Estimated by a model fitted to DFT

Compound & Functional & Work of separation [J/m2] \\
\hline
tetragonal TaP (101) with a fcc Cu (111) overlayer & surrogate r2SCAN+rVV10 & 3.07 \\